Properties predicted by machine learning for materials that may not exist (not calculations).

We ran ML-r2SCAN on DyB2Rh3W [No. 191] and found that its elastic tensor component C13 is 162 GPa.

When Ca3Ti4Ge2 [No. 12] is calculated with ML-r2SCAN, the smallest principal Drude plasma energy ħω_p is 0.94 eV.